Note: every value here is a machine-learned estimate of the named method's result; none was calculated or measured. Some random noise has been added.

Within the surrogate HSE06 approximation, the pairwise binding energy for β-Si3N4 with a vacant N site sitting right next to vanadium substituting for Si (remark: all defects neutral) takes the value about 1.9 eV.
In this work, the pairwise binding energy for the centre in Y2O3 resulting from the capture of an extra B atom between lattice sites by a vacancy on the O sublattice (remark: all defects neutral) at the surrogate HSE06 level is 2.42 eV.
Surrogate HSE06 binding energy (drop in energy from two distant neutral defects to one neutral pair) for Na at a site normally held by W directly beside an interstitial S atom in WS2 (P63/mmc): 0.81 eV.
The pairing energy (isolated neutral defects minus neutral pair, positive if bound) that surrogate HSE06 assigns to a complex of substitutional Li on the Si site and a vacancy left by a missing Si atom at nearest-neighbour separation in SiGe is 1.9 eV.
